Estimated by a model fitted to DFT

formula; system; functional; remark; result
antiferrodistortive SrTiO3; Li substituting for Ti next to P occupying one Sr site; surrogate HSE06; -; stabilization energy of the pair in Li_Ti(-1) + P_Sr(+3) → Li_Ti–P_Sr(+2) 0.69 eV
4H-SiC; complex of Ti at a Si site and a Co_i interstitial; ML-estimated HSE06; -; energy gain upon Ti_Si(0) + Co_i(+2) → Ti_Si–Co_i(+2) 0.53 eV
tetragonal ZrO2; Bi_i [+5]; estimated r2SCAN; -; rate-limiting migration barrier 2.68 eV
In0.5Ga0.5As, with In and Ga in alternate (001) planes (the real alloy is mostly random); Mg replacing a Ga atom next to a vacancy on the In site; surrogate HSE06; shallow levels aren't counted; 0/-2 ionization level above the VBM 0.5 eV